Estimates for ideal, clean interfaces

With ML-predicted r2SCAN+rVV10, we obtain for the Ti3AlC (100)/RuAl (110) interface an ideal work of separation (W_sep) of 4.27 J m⁻².

Calculations on the TaIr3 (111)/BaMoO3 (111) interface with ML-predicted r2SCAN+rVV10 yield an ideal work of separation (W_sep) of 4.05 J m⁻².

With ML-predicted r2SCAN+rVV10, we obtain for the TaMoN (001)/SrMg2As2 (10-11) interface (remark: this method failed a lab check: work of separation) an ideal work of separation (W_sep) of 0.83 J m⁻².

With ML-predicted r2SCAN+rVV10, we obtain for the V (110)/RuAl (100) interface an ideal work of separation (W_sep) of 6.53 J m⁻².

With ML-predicted r2SCAN+rVV10, we obtain for the RuAl (110)/Hf2Si (211) interface an ideal work of separation (W_sep) of 4.33 J m⁻².

Calculations on the NbGe2 (10-10)/NiSi (001) interface with ML-predicted r2SCAN+rVV10 yield an ideal work of separation (W_sep) of 3.27 J m⁻².

Calculations on the HfSiS (001)/BaHI (001) interface with ML-predicted r2SCAN+rVV10 (remark: this method failed a lab check: work of separation) yield an ideal work of separation (W_sep) of 0.21 J m⁻².

With ML-predicted r2SCAN+rVV10, we obtain for the MgCu2 (111)/DyH2 (111) interface an ideal work of separation (W_sep) of 2.03 J m⁻².

Calculations on the Hf3Te2 (001)/Co2Si (001) interface with ML-predicted r2SCAN+rVV10 yield an ideal work of separation (W_sep) of 1.08 J m⁻².

Calculations on the hexagonal La (0001)/TiGe2 (001) interface with ML-predicted r2SCAN+rVV10 yield an ideal work of separation (W_sep) of 2.45 J m⁻².

With ML-predicted r2SCAN+rVV10, we obtain for the Pd (110)/K2Te (110) interface (remark: this method failed a lab check: work of separation) an ideal work of separation (W_sep) of 1.25 J m⁻².

Calculations on the WN (10-10)/TlCl (100) interface with ML-predicted r2SCAN+rVV10 (remark: this method failed a lab check: work of separation) yield an ideal work of separation (W_sep) of 0.42 J m⁻².

Calculations on P4/mmm FeNi(100) on P4/mbm Mo3B2(201) with ML-predicted r2SCAN+rVV10 yield an ideal work of separation (W_sep) of 4.48 J m⁻².

Calculations on I-42m V3S(100) on I4/mmm NbPd3(101) with ML-predicted r2SCAN+rVV10 yield an ideal work of separation (W_sep) of 4.27 J m⁻².

With ML-predicted r2SCAN+rVV10, we obtain for the In (101)/Ti5Si4 (001) interface an ideal work of separation (W_sep) of 2.13 J m⁻².

With ML-predicted r2SCAN+rVV10, we obtain for Pnma Nb2C(100) on I4/mmm Y2BiO2(001) an ideal work of separation (W_sep) of 2.36 J m⁻².

Calculations on the WC (11-20)/TmAu (111) interface with ML-predicted r2SCAN+rVV10 yield an ideal work of separation (W_sep) of 3.41 J m⁻².

With ML-predicted r2SCAN+rVV10, we obtain for the YSe (100)/Ba2PbO4 (110) interface (remark: this method failed a lab check: work of separation) an ideal work of separation (W_sep) of 2.34 J m⁻².

Calculations on Pm-3m TmAu(110) on R-3m KDyS2(10-14) with ML-predicted r2SCAN+rVV10 (remark: this method failed a lab check: work of separation) yield an ideal work of separation (W_sep) of 1.25 J m⁻².

With ML-predicted r2SCAN+rVV10, we obtain for Os(0001) on RhSi(001) (FeSi structure) (remark: this method has passed no lab check, and failed one on pairs that react) a separation work of 4.05 J m⁻².

With ML-predicted r2SCAN+rVV10, we obtain for Fm-3m ThN(111) on P3121 IrGe4(0001) an ideal work of separation (W_sep) of 3.5 J m⁻².

Calculations on Y (0001) on Sc2O3 (110) with ML-predicted r2SCAN+rVV10 (remark: this method failed a lab check: a work of adhesion's change between two substrates) yield a separation work of 1.68 J m⁻².

Calculations on Pt3Sn (111) on BaF2 (111) with ML-predicted r2SCAN+rVV10 (remark: this method failed a lab check: a work of adhesion's change between two substrates) yield a separation work of 0.51 J m⁻².

Calculations on the In (101)/Si3Ge (110) [diamond structure (100)] interface with ML-predicted r2SCAN+rVV10 (remark: this method failed a lab check: work of separation) yield an ideal work of separation (W_sep) of 1.66 J m⁻².

Calculations on the hexagonal YSi2 (10-11)/Y2BiO2 (001) interface with ML-predicted r2SCAN+rVV10 yield an ideal work of separation (W_sep) of 1.9 J m⁻².

With ML-predicted r2SCAN+rVV10, we obtain for the NbP (103)/TaN (10-10) [P-62m] interface an ideal work of separation (W_sep) of 3.08 J m⁻².

With ML-predicted r2SCAN+rVV10, we obtain for the CrO2 (101)/CdAs2 (110) interface (remark: this method failed a lab check: work of separation) an ideal work of separation (W_sep) of 1.1 J m⁻².

Calculations on the hexagonal La (0001)/rhombohedral CuAlO2 (11-20) interface with ML-predicted r2SCAN+rVV10 (remark: this method failed a lab check: work of separation) yield an ideal work of separation (W_sep) of 1.61 J m⁻².

Calculations on the Mo3Ga (111)/TaVO5 (010) interface with ML-predicted r2SCAN+rVV10 (remark: this method failed a lab check: work of separation) yield an ideal work of separation (W_sep) of 2.07 J m⁻².

With ML-predicted r2SCAN+rVV10, we obtain for the Ni3Se2 (10-11)/Sr3Ti2O7 (001) interface (remark: this method failed a lab check: work of separation) an ideal work of separation (W_sep) of 0.62 J m⁻².

With ML-predicted r2SCAN+rVV10, we obtain for P63/mmc MoSe2(0001) on Pnma SrSnO3(001) an ideal work of separation (W_sep) of 0.41 J m⁻².

With ML-predicted r2SCAN+rVV10, we obtain for the Ba2ZrO4 (001)/CaBr2 (100) interface an ideal work of separation (W_sep) of 0.24 J m⁻².